- amorphous Zn74Hf16W10 oxide: ML-r2SCAN with HSE06's shift (remark: a learned potential made the glass; this method failed a lab check) predicted Tauc gap 3.51 eV
- Dy₆MoO₁₂ [R3̄]: ML-r2SCAN meta-GGA shear modulus 71 GPa
- GaSb/In₀.₇₅Al₀.₂₅As₀.₄₃₇₅P₀.₅₆₂₅ heterojunction on a (110) ZnTe substrate: ML-HSE06+SOC (remark: this method failed a lab check) hole barrier from the first layer into the second 0.87 eV
- Sn4Bi2Te2I9Br [P2/c], (11-1) surface: ML-r2SCAN+rVV10 ionization potential 5.79 eV